Learned estimates of DFT results for known or invented materials (not first-principles results).

Compound, Functional, Remark, Work of separation [J/m²]
In(101) bonded to LiCl(001), ML-r2SCAN+rVV10, this method failed a lab check, 0.25
Ir(111) bonded to NbSi2(0001), ML-r2SCAN+rVV10, this method failed a lab check, 5.44
Ce(001) bonded to B-terminated Ta2B(001), ML-r2SCAN+rVV10, this method failed a lab check, 3.45
Fe(110) bonded to WSi2(001), ML-r2SCAN+rVV10, this method failed a lab check, 4.29